Rough figures, taken from calculations and perturbed at random.

The approximate r2SCAN number for the upper-bound estimate of the three-dimensional migration energy barrier of N migration by the interstitial mechanism in InGaZnO4 (P2/m, ordered crystalline, charge -1) is 2.87 eV.
The upper-bound estimate of the three-dimensional migration energy barrier for Ar hopping between interstitial positions in carborundum (P6₃mc, hexagonal, 4H, net charge 0) (remark: At the highest saddle the closed shell isn't the lowest electronic state), according to approximate r2SCAN, is 3.0 eV.
[approximate r2SCAN] The upper-bound estimate of the three-dimensional migration energy barrier for Co hopping between interstitial positions in tin(IV) oxide (P4₂/mnm, tetragonal, rutile, doubly positive, unpaired electrons: 3) is about 1.37 eV.
With approximate r2SCAN, the upper-bound estimate of the three-dimensional migration energy barrier for In migration by the vacancy mechanism in HfO2 (Pca21, polar orthorhombic, on Hf's site, paired with a vacancy of Hf, charge -5) (remark: The guest and the vacancy have formal charges of one sign, so they may repel, and be kept together only by the definition; The r2SCAN search in 96 sites also met a path whose top is at only about 2.2 eV) is 4.13 eV.
